Surrogate-model predictions for possibly hypothetical materials (not first-principles results).

type-VIII clathrate tin, dilute Ge impurity by ML-r²SCAN → solution energy E_sol (elemental solute reference) 0.30 eV
CaB₂H₈ (space group #70) by ML-r²SCAN → predicted VBM–CBM gap 5.37 eV